ML-HSE06 + SOC gives the junction between CdSe$_{0.9375}$S$_{0.0625}$ and Cd$_{0.625}$Hg$_{0.375}$Se, coherently strained to (001)-oriented Zn$_{0.375}$Cd$_{0.625}$Se (remark: this method failed a lab check) a VBM of CdS$_{0.0625}$Se$_{0.9375}$ relative to Hg$_{0.375}$Cd$_{0.625}$Se of -0.26 eV. ML-HSE06 + SOC predicts that the junction between Hg$_{0.3125}$Cd$_{0.3125}$Mg$_{0.375}$Se and In$_{0.25}$Al$_{0.75}$As$_{0.75}$Sb$_{0.25}$, coherently strained to (001)-oriented InAs (remark: this method failed a lab check) has a VBM of Hg$_{0.3125}$Cd$_{0.3125}$Mg$_{0.375}$Se relative to In$_{0.25}$Al$_{0.75}$As$_{0.75}$Sb$_{0.25}$ of -0.89 eV. ML-r2SCAN predicts that Ba$_{4}$GeCl$_{4}$ [C2/m] has a rigidity modulus of 11.0 GPa. ML-r2SCAN gives Zn$_{2}$InCr$_{3}$Se$_{8}$ [R$\bar{3}$m] a m$_{h}$ of 1.27 m_0. ML-r2SCAN predicts that an isolated Ge solute atom in Hf [P6/mmm] has a solution energy relative to the elemental solute of -0.61 eV. ML-r2SCAN gives CsVTeO6 [P-31c] a formation energy from the elements of -1.82 eV atom⁻¹. ML-r²SCAN+rVV10 predicts that Be2SeS [P4mm] has an estimated bandgap energy of 3.01 eV. ML-HSE06 predicts that Na$_{3}$Li$_{3}$CaI$_{8}$ [R$\bar{3}$m] has an estimated bandgap energy of 4.87 eV. an ML model of the study of a defect (r²SCAN, against HSE06's band edges, with one trapped carrier's self-interaction removed) gives In substituting for Si in SiC [F$\bar{4}$3m] (remark: further charges may be stable) an E$_{f}$(defect) at E$_{F}$ = (E$_{V}$ + E$_{C}$)/2 for the most favorable chemical potentials of 3.62 eV. ML-HSE06 + SOC gives the junction between AlSb$_{0.1875}$As$_{0.8125}$ and In$_{0.125}$Al$_{0.3125}$Ga$_{0.5625}$As, coherently strained to (001)-oriented GaAs (remark: this method failed a lab check) a CBM of In$_{0.125}$Al$_{0.3125}$Ga$_{0.5625}$As relative to AlAs$_{0.8125}$Sb$_{0.1875}$ of 0.13 eV. ML-r2SCAN gives Lu$_{2}$Ru [I4/mmm] a room-temperature resistivity of 16.7 μΩ·cm. ML-r2SCAN predicts that amorphous As70Al25Sr5 oxynitride with 33% N (remark: a learned potential made the glass) has an energy of formation (E$_{form}$) of -1.68 eV atom⁻¹.